{"compound": "Hf2GeN", "space_group": "P63/mmc", "system": "neutral Ge vacancy, Ge-rich", "method": "ML-r2SCAN meta-GGA", "formation energy [eV]": 1.61}
{"compound": "NOCl", "space_group": "P21/c", "method": "ML-r²SCAN+rVV10", "electron effective mass [m_e]": 3.4}
{"compound": "cadmium stannate (010)", "space_group": "Pbam, No. 55", "system": "from the bulk band edges", "method": "ML-HSE06 hybrid DFT", "ionization potential [eV]": 6.99}
{"compound": "rhombohedral ZnPtF6(01-12)/trigonal Si3N4(10-10) heterojunction", "method": "ML-r²SCAN+rVV10 with HSE06 band edges", "valence offset (film less substrate) [eV]": -1.56}
{"compound": "C2/m TaTe2(20-1) on I4/mcm SrS2(001)", "method": "ML-r²SCAN+rVV10", "remark": "this method failed a lab check", "work of separation [J/m²]": 0.33}
{"compound": "K2Hg(BrO3)2(NO3)2", "space_group": "P212121, No. 19", "method": "ML-r2SCAN meta-GGA", "electron effective mass [m_e]": 2.9}
{"compound": "BeCdSe2", "space_group": "Cm", "method": "ML-r²SCAN and r²SCAN+rVV10", "electronic permittivity": 6.12}
{"compound": "ErMg2Zn16Ga3", "space_group": "Cm, No. 8", "method": "ML-r2SCAN meta-GGA", "plasma frequency [eV]": 4.85}
{"compound": "SrSi in contact with AlGaN2(000-1)", "method": "ML-r²SCAN with HSE06 band edges", "remark": "this method failed a lab check", "electron barrier [eV]": 2.26}
{"compound": "Sc2Ni4O9 (21-1)", "space_group": "P2/c, No. 13", "system": "from the bulk band edges", "method": "ML-HSE06 hybrid DFT", "ionization potential [eV]": 6.92}
{"compound": "Li3Nb3Mo4Se8S6", "space_group": "P-1, No. 2", "method": "ML-r²SCAN+rVV10", "shear modulus [GPa]": 32.0}
{"compound": "Ca4Si2O7F2", "space_group": "P21/c", "system": "Li on Ca's site", "method": "ML-r²SCAN with HSE06 band edges", "remark": "further charges may be stable", "transition level above valence band (+1/0) [eV]": 0.57}
{"compound": "Fe2AlSi2 (01-11)", "space_group": "P-3m1, No. 164", "method": "ML-r2SCAN meta-GGA", "surface energy [J/m2]": 1.66}
{"compound": "Y2HfO5 (101)", "space_group": "Pnma, No. 62", "system": "from the bulk band edges", "method": "ML-r2SCAN meta-GGA", "ionization potential [eV]": 6.19}
{"compound": "Y2PdZn4Ga3", "space_group": "P-4m2, No. 115", "method": "ML-r2SCAN meta-GGA", "estimated band gap [eV]": 0.00}
{"compound": "Te50As20Ge15S9Si6 glass", "method": "ML-r²SCAN+D3", "remark": "a learned potential made the glass", "estimated gap without tail states [eV]": 1.12}